Machine-learning estimates for possibly hypothetical materials

At the ML-r²SCAN+rVV10 level, Sb$_{0.64}$Al$_{0.24}$Te$_{0.12}$ glass (remark: a learned potential made the glass) shows a density ρ of 5.47 g cm⁻³.
At the ML-r²SCAN+rVV10 with HSE06 band edges level, the L12-ordered CuAu$_{3}$ (100)/tetragonal MgSiAs$_{2}$ (100) contact (remark: this method failed a lab check) shows an electron Schottky barrier of 0.99 eV.
At the ML-r²SCAN+rVV10 level, EuGa2Br8 (C2/m) shows a hole mass of 41 m_e.
At the ML-DFT-r2SCAN level, rhombohedral MoGd$_{6}$O$_{12}$ (R$\bar{3}$) (remark: without LO-TO splitting) shows a maximum zone-center phonon frequency (no LO-TO splitting) of 755 cm⁻¹.